Rough figures, taken from calculations and perturbed at random

Calculations on the complex formed by a hafnium monovacancy and a hydrogen interstitial defect in m-HfO$_2$ with approximate HSE06 hybrid DFT (remark: the host may rearrange around v_Hf–H_i(+1); the host may rearrange around v_Hf(0)) yield an E$_{bind}$ (V$_\text{Hf}^{0}$ + H$_\text{i}^{+1}$ -> (V$_\text{Hf}$–H$_\text{i}$)$^{+1}$, positive means attraction) of 0.89 eV.
Calculations on the complex formed by a carbon substitutional on aluminum and a magnesium substitutional on aluminum in alpha-Al$_2$O$_3$ (#167) with approximate HSE06 hybrid DFT (remark: C_Al–Mg_Al(-5) has rearranged away from the named sites; the host may rearrange around C_Al–Mg_Al(-5); some electrons of C_Al–Mg_Al(-5) may be the host's own; C_Al–Mg_Al(-5) may not be converged; the host may rearrange around C_Al(-3)) yield an E$_{bind}$ (C$_\text{Al}^{-3}$ + Mg$_\text{Al}^{-1}$ + e⁻ -> (C$_\text{Al}$–Mg$_\text{Al}$)$^{-5}$, positive means attraction) of -0.7 eV.
With approximate HSE06 hybrid DFT, we obtain for the complex formed by a zinc substitutional on gallium and a fluorine interstitial defect in GaN (remark: Zn_Ga–F_i(+1) can rearrange into a lower defect; Zn_Ga–F_i can rearrange into a lower defect) an E(0/+1) - E$_{VBM}$ of 0.12 eV.